# Approximate values from a learned model for real and hypothetical materials (not first-principles results)

ScZr2N (P63/mmc), neutral vacancy on the N sublattice, N-rich by ML-DFT-r2SCAN => formation energy 4.6 eV
RuMnOsAl (F-43m), (111) surface by ML-r2SCAN+rVV10 => surface energy 3.4 J/m2
CuBS (R3m) by ML-r2SCAN+D4 => estimated band gap 0.4 eV
amorphous Sn66Ir18Si11Ga5 oxide by ML-r2SCAN+rVV10 (remark: a learned potential made the glass) => density 6.3 g/cm³
glassy B-Si-Hf-O (cation ratio B:Si:Hf = 88:7:5) by ML-r2SCAN+rVV10 (remark: a learned potential made the glass) => formation energy -2.7 eV/atom
amorphous Sb34Se57Te9 by ML-r2SCAN with HSE06's shift (remark: a learned potential made the glass; this method failed a lab check) => estimated Tauc gap 1.1 eV
In0.375Al0.625As0.3125Sb0.6875/AlAsSb (68.75% Sb) grown on GaSb(001) by ML-HSE06+SOC (remark: this method failed a lab check) => electron barrier from the first layer into the second 0.0 eV
GaGeCN (P3m1), (11-20) face by ML-DFT-r2SCAN => ionization energy 5.5 eV
Na6OTe2 (P-3m1) by ML-r2SCAN+rVV10 (remark: without LO-TO splitting) => highest zone-center phonon frequency 389 cm-1
SrNi3O4 (Ama2) by ML-r2SCAN+U => mean electron effective mass 1.9 m_e
Ba6AgS5 (P-3m1), (01-11) surface by ML-r2SCAN+rVV10 => work function 2.0 eV
Sc10Ge9Mo18As6 (P63mc), (10-13) face by ML-DFT-r2SCAN => work function 3.9 eV